ML estimates for possibly hypothetical materials (not calculations).

Compound & Theory & Remark & Work of separation per unit area [J m-2] \\
\hline
P4/mmm FePt(100) on I4/mcm CuAl2(101) & ML-r²SCAN+rVV10 & this method failed a lab check & 4.30 \\
cubic YB₆ (111) covered by bcc Cs (111), lattice match 2 & ML-r²SCAN+rVV10 & this method failed a lab check & 0.76 \\
cubic HoTl (110) covered by cubic LaAlO₃ (110) & ML-r²SCAN+rVV10 & this method failed a lab check & 2.11 \\
monoclinic HfS₃ (001) covered by rhombohedral NaScO₂ (0001) & ML-r²SCAN+rVV10 & this method failed a lab check & 0.41 \\
Pm-3n Nb3Te(110) on Pbca ZnSb(100) & ML-r²SCAN+rVV10 & this method failed a lab check & 3.15 \\
rhombohedral RbLuO₂ (0001) covered by hexagonal CuS (0001), lattice match 3 & ML-r²SCAN+rVV10 & this method failed a lab check & 0.47 \\
hexagonal GaN (10-10) covered by h-YInO₃ (11-20) & ML-r²SCAN+rVV10 & this method failed a lab check & 1.83 \\
tetragonal Ca₄Sb₂O (001) covered by mullite-type Bi₂Al₄O₉ (010) & ML-r²SCAN+rVV10 & this method failed a lab check & 0.57 \\
monoclinic Pb₂O₃ (10-1) covered by α-Pt₂Si (112) & ML-r²SCAN+rVV10 & this method failed a lab check & 1.93 \\
C2/c Ta6S(10-1) on Fd-3m Ge(110) & ML-r²SCAN+rVV10 & this method failed a lab check & 3.07 \\
tetragonal CuAlS₂ (110) covered by tetragonal InGaP₂ (001) [zincblende (100)] & ML-r²SCAN+rVV10 & this method failed a lab check & 0.86 \\
cubic PbTe (100) covered by orthorhombic Pt₃Ge₂ (001) & ML-r²SCAN+rVV10 & this method failed a lab check & 0.90 \\
tetragonal ZnGa₂S₄ (100) covered by hexagonal BaAg₅ (0001) & ML-r²SCAN+rVV10 & this method failed a lab check & 1.15 \\
C2/m TaSb2(10-1) on Pm-3m Ti3AlC(100) & ML-r²SCAN+rVV10 & this method failed a lab check & 1.96 \\
tetragonal YSi₂ (001) covered by trigonal SiTe₂ (0001) & ML-r²SCAN+rVV10 & this method failed a lab check & 0.74 \\
P42/mnm MgSb2O6(100) on I4mm Pb2ZrTiO6(110) [perovskite (100)] & ML-r²SCAN+rVV10 & this method failed a lab check & 1.47 \\
orthorhombic RuSb₂ (010) covered by cubic PbTe (110) & ML-r²SCAN+rVV10 & this method failed a lab check & 0.87 \\
P4/mmm CoPt(100) on Ia-3 Dy2O3(110) & ML-r²SCAN+rVV10 & this method failed a lab check & 1.95 \\
hexagonal MoTe₂ (0001) covered by trigonal Sc₂C (01-11) & ML-r²SCAN+rVV10 & this method failed a lab check & 0.93 \\
L12 CuAu₃ (111) covered by monoclinic ScTaO₄ (110) & ML-r²SCAN+rVV10 & this method failed a lab check & 0.89 \\
cubic TiCoSb (110) covered by trigonal Te (10-10) & ML-r²SCAN+rVV10 & this method failed a lab check & 1.65 \\
cubic BaF₂ (111) covered by cubic YMg (110) & ML-r²SCAN+rVV10 & this method failed a lab check & 0.75 \\
Fm-3m Na2O(111) on Fm-3m PbTe(100) & ML-r²SCAN+rVV10 & this method failed a lab check & 0.37 \\
P42/nmc Zn3P2(001) on C2/m NbAs2(10-1) & ML-r²SCAN+rVV10 & this method failed a lab check & 0.89 \\
cubic TiNiSn (110) covered by cubic HoTl (110) & ML-r²SCAN+rVV10 & this method failed a lab check & 2.57 \\
perovskite LaRhO₃ (100) covered by TiSi₂ (021) [Cmcm] & ML-r²SCAN+rVV10 & this method failed a lab check & 3.08 \\
cubic TiC (100) covered by hexagonal WN (10-10) & ML-r²SCAN+rVV10 & this method failed a lab check & 2.01 \\
P21/c LaVO4(001) on Pm-3m BaZrO3(100) & ML-r²SCAN+rVV10 & this method failed a lab check & 1.20 \\
orthorhombic CsCuO (100) covered by fcc Th (111) & ML-r²SCAN+rVV10 & this method failed a lab check & 1.15 \\
R-3 Ba2BiSbO6(01-12) on P63/mmc Pt2Si3(10-10) & ML-r²SCAN+rVV10 & this method failed a lab check & 1.57 \\
rhombohedral NdAlO₃ (10-14) covered by tetragonal Zr₃GeO₈ (001) & ML-r²SCAN+rVV10 & this method failed a lab check & 2.62 \\
trigonal Ge₂Sb₂Te₅ (0001) covered by cubic RhSi (111) & ML-r²SCAN+rVV10 & this method failed a lab check & 1.28 \\